Estimates, from a fitted model

Columns: ML-estimated volume per atom [Å³/atom]; ML-estimated coefficient of thermal expansion [10⁻⁶/K]; ML-estimated melting temperature [kelvins]; ML-estimated shear modulus μ [gigapascals]; ML-estimated Debye θ [K]
RbCaGeO<sub>3</sub>F: 16.49, 13.2, 1500, 30, 360
ZrTiFeO5 (P212121): 11.74, 6.9, 1800, 64, 520
LiCa2MgH8N5: 9.69, 16.4, 870, 30, 530
Ce<sub>2</sub>BAgSe<sub>5</sub>: 23.5, 11.9, 1400, 25, 210
CoMo<sub>6</sub>PtO<sub>14</sub>: 11.27, 7.6, 1600, 68, 440
Eu3W2Sn4: 26.1, 13.9, 1500, 34, 200
Rb11Tb3Fe2F26: 18.29, 20.9, 1000, 18, 260
K<sub>2</sub>Mo<sub>2</sub>AsHO<sub>10</sub>: 15.08, 23.5, 860, 18, 300
Y<sub>0.92</sub>LuBi<sub>0.08</sub>V<sub>2</sub>O<sub>8</sub>: 13.21, 4.5, 2000, 52, 420
CeGa<sub>1.8</sub>Sn<sub>0.2</sub>: 23.1, 14.4, 1500, 45, 280
Sr<sub>3</sub>Bi<sub>4</sub>S<sub>9</sub>: 26.0, 16.6, 1300, 25, 220
Rh<sub>3</sub>C<sub>8</sub>O<sub>8</sub>: 16.40, 15.8, 680, 11, 240
YTi<sub>2</sub>Ge<sub>2</sub> (I4/mmm): 18.81, 11.0, 2100, 56, 370
CuH<sub>6</sub>Br<sub>2</sub>N<sub>2</sub>: 12.46, 26.7, 500, 9, 230
Cr<sub>2</sub>In<sub>2</sub>O<sub>5</sub>: 11.68, 8.9, 1900, 66, 440
HoH<sub>2</sub>NO<sub>5</sub>: 9.89, 19.9, 810, 24, 360
NaAlAsO<sub>4</sub>(OAg): 12.26, 10.4, 1200, 40, 410
CdH<sub>10</sub>Ti<sub>3</sub>SBr<sub>2</sub>O<sub>2</sub>: 12.86, 20.2, 680, 15, 270
BaIrF<sub>7</sub>: 14.47, 18.1, 800, 19, 240
KGe4O2N2H3S: 16.33, 19.0, 710, 15, 260
Bi5PbCl3O7: 18.79, 16.7, 1000, 23, 190
TlGeCuHgTe4: 29.5, 13.8, 800, 14, 150
Na<sub>2</sub>Ce<sub>2</sub>TiSiN<sub>2</sub>O<sub>12</sub>: 12.54, 15.2, 1200, 33, 400
K2Cu3As4O12F4 (P21/c): 13.70, 14.9, 990, 22, 320